Estimated by a model fitted to DFT

With ML-estimated HSE06, we obtain for the Sb_Si-Zr_Si pair in alpha-quartz SiO2 in P3221 (remark: shallow levels aren't counted) a thermodynamic +1/-1 level above the valence band of 4.53 eV.

With ML-predicted HSE06, we obtain for tellurium on the silicon site paired with an extra, interstitial iron atom in silicon a binding energy of the neutral pair of 0.43 eV.

With ML-estimated HSE06, we obtain for a vacancy of O next to interstitial K in monoclinic HfO2 (remark: shallow levels aren't counted) a ε(0/-1) referenced to the valence band edge of 5.2 eV.

Calculations on Na on Al's site next to S on O's site in alpha-Al2O3 in R-3c with surrogate HSE06 (remark: shallow levels aren't counted) yield a thermodynamic -1/-2 level above the valence band of 2.97 eV.

Calculations on the nearest-neighbour configuration of the Si_Ga substitutional defect and a single Fe interstitial in β-Ga2O3 with ML-HSE06 yield a neutral binding energy of -0.07 eV.

Calculations on a tungsten atom occupying a carbon site next to an extra, interstitial sodium atom in diamond with surrogate HSE06 (remark: shallow levels aren't counted) yield a ε(+2/+1) referenced to the valence band edge of 2.23 eV.

With estimated HSE06, we obtain for substitutional Ta on the Zr sublattice beside Re in place of one Zr atom in monoclinic ZrO2 in P21/c a binding energy (positive if they attract) (between neutral defects) of 0.21 eV.

Calculations on a K_i interstitial beside Mn in place of one Al atom in w-AlN with ML-HSE06 yield a binding energy (positive if they attract) (Mn_Al(-1) + K_i(+1) → Mn_Al–K_i(0)) of 0.9 eV.

With ML-HSE06, we obtain for the V_Se-K_i complex in bulk 2H-WSe2 a neutral complex dissociation energy of 1.15 eV.

Calculations on interstitial Cl next to interstitial O in bixbyite Y2O3 with surrogate HSE06 yield a binding energy evaluated at the conduction band's bottom of -0.16 eV.

Calculations on Mg occupying one B site and C occupying one N site side by side in h-BN in P63/mmc with ML-estimated HSE06 yield a binding energy at E_F = the valence band's top of 1.68 eV.

With surrogate HSE06, we obtain for the first-neighbour pair formed by a single Ni interstitial and As occupying one Ge site in rutile GeO2 an energy gain upon As_Ge(+1) + Ni_i(0) → As_Ge–Ni_i(+1) of 0.31 eV.

With surrogate HSE06, we obtain for the Lu_Cu-Na_Cu pair in Cu2O in Pn-3m a binding energy of the 0 complex of 0.14 eV.

With surrogate HSE06, we obtain for H on Ge's site next to Na on Ge's site in diamond-cubic Ge (remark: shallow levels aren't counted) a thermodynamic -2/-4 level above the valence band of 0.61 eV.

Calculations on a complex of a Ca_In substitution and a vacancy on the O site in bixbyite In2O3 in Ia-3 with surrogate HSE06 yield a binding energy (positive if they attract) (Ca_In(-1) + v_O(+2) → Ca_In–v_O(+1)) of 1.02 eV.

Calculations on Bi on C's site next to Cl on C's site in 3C-SiC in F-43m with ML-estimated HSE06 (remark: shallow levels aren't counted) yield a distance of the +1/0 level below the conduction band of 0.15 eV.

With ML-predicted HSE06, we obtain for a copper atom at an interstitial site paired with an extra, interstitial nickel atom in cubic Sc2O3 in Ia-3 (remark: shallow levels aren't counted) a ε(+4/+3) measured down from the conduction band edge of 4.14 eV.

With ML-HSE06, we obtain for the Mn interstitial paired with one Ag atom in place of a host Ga atom at nearest-neighbour distance in zinc-blende GaAs (remark: shallow levels aren't counted) a +1/0 level, VBM-referenced of 0.25 eV.